- SiGe(100) covered by Au<sub>5</sub>Sn: ML-r2SCAN interfacial energy γ 0.30 J/m²
- 4H-SiC(0001) covered by V<sub>3</sub>B<sub>2</sub>: ML-r2SCAN interfacial energy γ 2.71 J/m²
- diamond(100) covered by ScIr: ML-r2SCAN interfacial energy γ 3.45 J/m²
- O-terminated diamond(111) covered by NbSn<sub>2</sub>: ML-r2SCAN interfacial energy γ -3.16 J/m²
- ScPd3 on AlSb(001): ML-r2SCAN interfacial energy γ 0.16 J/m²
- ZnO(000-1) covered by PdSi: ML-r2SCAN interfacial energy γ -0.39 J/m²
- InAlAs<sub>2</sub>(110) covered by Pd<sub>2</sub>B: ML-r2SCAN interfacial energy γ 0.44 J/m²
- Cd<sub>2</sub>SeTe(001) covered by MoNi<sub>4</sub>: ML-r2SCAN interfacial energy γ 1.07 J/m²
- AlGaAs<sub>2</sub>(001) covered by Ag<sub>3</sub>Sn: ML-r2SCAN interfacial energy γ 0.72 J/m²
- α-Ga<sub>2</sub>O<sub>3</sub>(0001) covered by Au<sub>5</sub>Sn: ML-r2SCAN interfacial energy γ 0.79 J/m²
- NbIr on AlN(10-10): ML-r2SCAN interfacial energy γ 2.28 J/m²
- GaN(000-1) covered by PtCoO<sub>2</sub>: ML-r2SCAN interfacial energy γ -1.53 J/m²
- InGaP<sub>2</sub>(001) covered by Ti<sub>2</sub>In<sub>5</sub>: ML-r2SCAN interfacial energy γ 0.53 J/m²
- LaIr5 on InAs(001): ML-r2SCAN interfacial energy γ -0.44 J/m²
- Y3Au2 on ZnO(000-1): ML-r2SCAN interfacial energy γ -5.18 J/m²
- Si(100) covered by TiAl<sub>3</sub>, with segregated Sb: ML-r2SCAN interfacial energy γ 1.17 J/m²
- HfGe on AlP(001): ML-r2SCAN interfacial energy γ 0.77 J/m²
- Ge(110) covered by SrVO<sub>3</sub>: ML-r2SCAN interfacial energy γ -0.07 J/m²
- ZnO(0001) covered by RhIn: ML-r2SCAN interfacial energy γ 1.28 J/m²
- ZnO(000-1) covered by Y: ML-r2SCAN interfacial energy γ -7.10 J/m²
- Si(100) covered by Pd<sub>3</sub>Pb, with segregated Mg: ML-r2SCAN interfacial energy γ -0.56 J/m²
- c-BN(001) covered by YSb: ML-r2SCAN interfacial energy γ 3.45 J/m²
- YIr on ZnTe(110): ML-r2SCAN interfacial energy γ -0.29 J/m²
- AlGaAs<sub>2</sub>(001) covered by HfC: ML-r2SCAN interfacial energy γ 0.85 J/m²
- AlAs(001) covered by VRh: ML-r2SCAN interfacial energy γ 0.49 J/m²
- Ge(100) covered by MoNi<sub>3</sub>: ML-r2SCAN interfacial energy γ 0.60 J/m²
- AlN(10-10) covered by TiSi: ML-r2SCAN interfacial energy γ 2.24 J/m²
- Y3Au2 on InAs(001): ML-r2SCAN interfacial energy γ -1.41 J/m²
- Si(110) covered by YRh, with segregated F: ML-r2SCAN interfacial energy γ -1.44 J/m²
- InAs(100) covered by Pd<sub>2</sub>B: ML-r2SCAN interfacial energy γ 0.54 J/m²
- GaN(000-1) covered by AuAl<sub>2</sub>: ML-r2SCAN interfacial energy γ 0.97 J/m²
- Be on In2AsP(001): ML-r2SCAN interfacial energy γ 1.46 J/m²